Properties predicted by machine learning for known or invented materials:

Al2Cu4Ti3 (0001) [No. 193] / ML-r2SCAN / surface energy: 1.93 J/m²
TlBiS2O8 [No. 148] / ML-r2SCAN / energy of formation: -1.47 eV per atom
IrSr on amorphous HfSiO4 with 7 O/nm² between them / ML-r2SCAN (remark: a learned potential made the glass; this method failed a lab check) / effective work function: 3.82 eV
interface of La0.5Y0.5Al0.5Sc0.5O3 with KTaO3 on a (001) La0.5Y0.5Al0.5Sc0.5O3 substrate / an ML model of a dielectric-dependent hybrid + spin-orbit coupling (remark: this method failed a lab check) / hole barrier from the first layer into the second: 0.08 eV
glassy Zr0.52Ta0.24Si0.12B0.12Ox / ML-r2SCAN (remark: a learned potential made the glass) / static dielectric constant: 16.6
amorphous Ge19Ag12Sb6Te63 / ML-r2SCAN+rVV10 (remark: a learned potential made the glass) / Young's modulus: 27.0 GPa
In3Hf6Li6N13 [No. 25], at 300 kelvin / ML-r2SCAN / isotopically pure lattice thermal conductivity: 8.5 W/(m K)
AlSr2SbS5 [No. 36], S vacancy / ML-DD-RSH-CAM (remark: further charges may be stable) / transition level above valence band (0/-1): 2.22 eV
Co2SmSiC [No. 63] / ML-r2SCAN / bulk modulus: 169 GPa
CrMgSi4O10 [No. 130] / ML-r2SCAN+U / mean electron mass: 0.67 electron masses
B4Rh7Bi6 [No. 2], neutral Bi vacancy, Bi-rich chemical potentials / ML-r2SCAN+rVV10 / defect formation energy: 1.13 eV
La2Ni3 on AlGaAs2(110) / ML-r2SCAN / interface energy: -1.52 J/m²